Machine-learning estimates, not calculations

[surrogate r2SCAN+rVV10] Immm V3B4(001) on P-3m1 Ag2F(01-11): interface separation energy = 2.95 J m⁻²
[surrogate r2SCAN+rVV10] Cu₃Al (001) [Pmmn] deposited on K₂Te (111) [Fm3̄m] (remark: this method failed a lab check: work of separation): interface separation energy = 0.48 J m⁻²
[surrogate r2SCAN+rVV10] CrGeTe₃ (0001) [R3̄] deposited on InGaO₃ (0001) [P6₃/mmc]: interface separation energy = 0.34 J m⁻²
[surrogate r2SCAN+rVV10] Ta₃B₂ (110) [P4/mbm] deposited on Ti₃B₄ (001) [Immm]: interface separation energy = 4.26 J m⁻²
[surrogate r2SCAN+rVV10] ScGe (111) [Cmcm] deposited on ZnSnF₆ (011̄2) [R3̄] (remark: this method failed a lab check: work of separation): interface separation energy = 1.14 J m⁻²
[surrogate r2SCAN+rVV10] Cmmm Ta5B6(010) on P-3m1 Ta2C(0001): interface separation energy = 6.4 J m⁻²
[surrogate r2SCAN+rVV10] Rh (111) on top of Mo₂N (001) (remark: this method has passed no lab check, and failed one on pairs that react): work of interfacial separation per unit area = 4.15 J m⁻²
[surrogate r2SCAN+rVV10] Cmcm TaB(010) on C2/m NbAs2(20-1): interface separation energy = 3.86 J m⁻²